Learned estimates of DFT results for possibly hypothetical materials (not simulated directly):

trigonal V3Si3Ru4Rh2 (space group P-3m1) by ML-r2SCAN => E_f -0.60 eV/atom
amorphous Si95Mg5 oxynitride with 24% N by ML-r2SCAN (remark: a learned potential made the glass) => estimated gap with tail states 3.84 eV
a-Tb0.6Si0.4O1.7/MoTe2 monolayer gate stack by ML-r²SCAN with hybrid band edges (remark: a learned potential made the glass; this method failed a lab check; 4f levels left out) => conduction-edge offset (barrier for electrons) 2.51 eV
HgC4Se3Cl (space group P21/c) by ML-HSE06 => estimated energy gap 2.27 eV
K8Ba7SnTa8S32 (space group Pm) by ML-HSEsol => estimated energy gap 2.71 eV
(302) tetragonal gadolinium molybdate surface by ML-r²SCAN+U+rVV10 => ionization potential 7.68 eV
PtS2(0001)/CaF2(111) interface by ML-r²SCAN+rVV10 with HSE06 band edges => ΔEv (film relative to the substrate) 3.76 eV
trigonal LuSc2P3 (space group P-3m1) by ML-r2SCAN => G-modulus 71 GPa
orthorhombic CuMgVO4 (space group Cmcm), Zn-for-Cu substitution (Zn_Cu) by ML-r²SCAN with HSE06 band edges (remark: further charges may be stable) => donor level (0/+) above Ev 1.52 eV
orthorhombic Rb2NaFeO3 (space group Cmme) by ML-r²SCAN+U and HSE06 => electronic contribution to the dielectric constant 3.10
monoclinic CoAsF5 (space group C2/c) by ML-r²SCAN+U => G-modulus 14.8 GPa
Ru(0001) coating on Ga2O3(100) (β-gallia type) by ML-r²SCAN+rVV10 with HSE06 band edges => n-type Schottky barrier height 0.56 eV
Zn0.9375Mg0.0625S0.6875Te0.3125/Si0.96875Ge0.03125 on Ge(001) by ML-HSE06+SOC (remark: this method failed a lab check) => ΔEc (second layer relative to the first layer) -0.71 eV
cubic RhBS3 (space group F-43m) by ML-r²SCAN+rVV10 => conduction-band effective mass 0.49 m_e
KTaMo2Se6 (space group P-62m), neutral K vacancy, K-rich by ML-r²SCAN+rVV10 => E_f 2.59 eV
amorphous Y–Ga–Si–Se (5 at.% Y, 4 at.% Ga, 17 at.% Si and 74 at.% Se) by ML-r²SCAN+rVV10 (remark: a learned potential made the glass) => mass per unit volume 3.88 g/cm^3